Surrogate-model predictions

* Ce(001) bonded to Ta-terminated Ta<sub>2</sub>N(0001) (ε-Fe2N structure): surrogate r2SCAN+rVV10 (remark: this method has passed no lab check, and failed one on pairs that react) work of separation 3.52 J/m²
* Fm-3m La(111) on Pnma NiGe(001): surrogate r2SCAN+rVV10 work of separation 2.87 J/m²
* V<sub>3</sub>Ge(110) [Pm-3n] on a TaSi<sub>2</sub>(10-10) [P6<sub>4</sub>22] substrate: surrogate r2SCAN+rVV10 work of separation 5.73 J/m²
* Ru<sub>5</sub>Si<sub>3</sub>(010) [Pbam] on a Ca<sub>2</sub>Ge(001) [Pnma] substrate: surrogate r2SCAN+rVV10 (remark: this method failed a lab check: work of separation) work of separation 2.43 J/m²
* Fm-3m Yb(111) on Pm-3m ScRh3(111): surrogate r2SCAN+rVV10 work of separation 3.02 J/m²
* Sn(100) bonded to MoN(10−11) (δ-MoN structure): surrogate r2SCAN+rVV10 (remark: this method has passed no lab check, and failed one on pairs that react) work of separation 1.95 J/m²
* P4/mmm BaNb4O6(001) deposited on P63/mmc BaNiO3(11-20): surrogate r2SCAN+rVV10 (remark: this method failed a lab check: work of separation) work of separation 2.22 J/m²
* Pm(0001) [P6<sub>3</sub>/mmc] on a LuNbO<sub>4</sub>(22-1) [C2/c] substrate: surrogate r2SCAN+rVV10 (remark: this method failed a lab check: work of separation) work of separation 1.9 J/m²
* Ni(111) bonded to PbWO<sub>4</sub>(001) (scheelite structure): surrogate r2SCAN+rVV10 (remark: this method failed a lab check: a work of adhesion's change between two substrates) work of separation 0.96 J/m²
* K<sub>2</sub>MgH<sub>4</sub>(001) [I4/mmm] on a ZnGeAs<sub>2</sub>(100) [I-42d] substrate: surrogate r2SCAN+rVV10 work of separation 0.66 J/m²
* Sr(001) on HfO2(210) (polar orthorhombic hafnia structure): surrogate r2SCAN+rVV10 (remark: this method failed a lab check: a work of adhesion's change between two substrates) work of separation 1.39 J/m²
* Co(0001) [P6<sub>3</sub>/mmc] on a Sb<sub>2</sub>Te<sub>2</sub>Se(0001) [R-3m] substrate: surrogate r2SCAN+rVV10 (remark: this method failed a lab check: work of separation) work of separation 1.08 J/m²
* Hf(0001) bonded to NaCl(110) (rock salt structure): surrogate r2SCAN+rVV10 (remark: this method failed a lab check: a work of adhesion's change between two substrates) work of separation 0.76 J/m²
* SrTiO<sub>3</sub>(100) [Pm-3m] on a Ba<sub>2</sub>MgWO<sub>6</sub>(100) [Fm-3m] substrate: surrogate r2SCAN+rVV10 work of separation 2.96 J/m²
* K<sub>2</sub>PdCl<sub>4</sub>(001) [P4/mmm] on a Zn<sub>3</sub>Mo<sub>2</sub>O<sub>9</sub>(10-2) [P2<sub>1</sub>/m] substrate: surrogate r2SCAN+rVV10 work of separation 0.44 J/m²
* BaTe<sub>2</sub>(100) [I4/mcm] on a PbTe(100) [Fm-3m] substrate: surrogate r2SCAN+rVV10 work of separation 0.46 J/m²
* ZrSi<sub>2</sub>(010) [Cmcm] on a TiH<sub>2</sub>(101) [I4/mmm] substrate: surrogate r2SCAN+rVV10 work of separation 2.58 J/m²
* LaSe(100) [Fm-3m] on a Tl(10-10) [P6<sub>3</sub>/mmc] substrate: surrogate r2SCAN+rVV10 work of separation 0.86 J/m²
* Fm-3m Al(111) on C2/m NbTe2(20-1): surrogate r2SCAN+rVV10 work of separation 0.67 J/m²
* Pa-3 CuS2(100) on I-42d ZnSnP2(100): surrogate r2SCAN+rVV10 (remark: this method failed a lab check: work of separation) work of separation 0.66 J/m²
* ZrSe<sub>2</sub>(0001) [P-3m1] on a LuTaO<sub>4</sub>(010) [P2/c] substrate: surrogate r2SCAN+rVV10 work of separation 0.31 J/m²
* TiN(001) on WO3(−101) (monoclinic tungsten trioxide structure): surrogate r2SCAN+rVV10 (remark: this method failed a lab check: a work of adhesion's change between two substrates) work of separation 1.38 J/m²
* Fe(110) bonded to Mo<sub>2</sub>C(101) (ζ-Fe2N structure): surrogate r2SCAN+rVV10 (remark: this method has passed no lab check, and failed one on pairs that react) work of separation 4.35 J/m²
* Ta<sub>2</sub>B(101) [I4/mcm] on a PtCoO<sub>2</sub>(0001) [R-3m] substrate: surrogate r2SCAN+rVV10 work of separation 6.51 J/m²
* P42/mnm RuO2(100) on F-43m ZnTe(100): surrogate r2SCAN+rVV10 (remark: this method failed a lab check: work of separation) work of separation 0.77 J/m²
* Al(111) [Fm-3m] on a Ge<sub>2</sub>ON<sub>2</sub>(110) [Cmc2<sub>1</sub>] substrate: surrogate r2SCAN+rVV10 (remark: this method failed a lab check: work of separation) work of separation 2.09 J/m²
* Ca<sub>3</sub>SnO(110) [Pm-3m] on a CaWO<sub>4</sub>(101) [I4<sub>1</sub>/a] substrate: surrogate r2SCAN+rVV10 work of separation 0.92 J/m²
* I4/mmm MoSi2(001) on Pm-3m PrCd(100): surrogate r2SCAN+rVV10 work of separation 3.04 J/m²
* Hf<sub>2</sub>Si(101) [I4/mcm] on a BaH<sub>2</sub>(001) [Pnma] substrate: surrogate r2SCAN+rVV10 (remark: this method failed a lab check: work of separation) work of separation 1.38 J/m²
* Zr<sub>2</sub>Ni(101) [I4/mcm] on a SnSe(010) [Cmcm] substrate: surrogate r2SCAN+rVV10 (remark: this method failed a lab check: work of separation) work of separation 2.1 J/m²
* Sr(111) bonded to NaCl(001) (rock salt structure): surrogate r2SCAN+rVV10 (remark: this method failed a lab check: a work of adhesion's change between two substrates) work of separation 0.29 J/m²
* Ni(001) bonded to Ta<sub>2</sub>Si(112) (CuAl2 structure): surrogate r2SCAN+rVV10 (remark: this method has passed no lab check, and failed one on pairs that react) work of separation 4.79 J/m²